* cubic LaAu2In [Fm-3m]: ML-r2SCAN phonon-limited resistivity at 300 K 43.5 μΩ cm
* Li3Cd2SbO6 [Fddd]: ML-HSE06 predicted band gap 3.44 eV
* amorphous Hf60Ni31Si9 oxide: ML-r2SCAN (remark: a learned potential made the glass) static dielectric constant 16.2
* triclinic Dy3Ga3PbO10 [P1], temperature: 300: ML-r2SCAN mean lattice thermal conductivity with one isotope of each element at 300 K by the Boltzmann equation in r2SCAN 1.83 W/(m K)
* orthorhombic Ca2PtO4 [Pbam], neutral vacancy on the O sublattice (VO), O-rich: ML-r2SCAN formation energy 3.02 eV
* orthorhombic NiMnS4 (001) [Imma]: ML-r2SCAN surface energy 0.23 J/m²
* monoclinic Ag3SnI7 [Cm]: ML-r2SCAN static dielectric constant 8.9
* triclinic N9H4OF4 [P1]: ML-r²SCAN+rVV10 hole mass 14.6 m_e
* hexagonal V3Fe9Si3P (11-20) [P-6c2]: ML-RPBE adsorption energy of C by RPBE 1.35 eV
* triclinic Rb2YAlGa4CuO11 [P-1]: ML-r2SCAN electronic permittivity by r2SCAN 3.20
* amorphous Al77Ti13Zr10 oxide: ML-r²SCAN+rVV10 (remark: a learned potential made the glass) formation energy -3.29 eV/atom
* tetragonal Ni5Au2 [I4/mmm]: ML-r2SCAN formation energy 0.08 eV per atom